Estimates for ideal, clean interfaces

Calculations on a film of ZrTe(101̄1) on FePd(101) with surrogate r2SCAN+rVV10 yield a work of separation W_sep of 2.7 J/m2.
With surrogate r2SCAN+rVV10, we obtain for a film of Hf₃AlN(001) on BaZrO₃(100) (remark: this method failed a lab check: work of separation) a work of separation W_sep of 2.1 J/m2.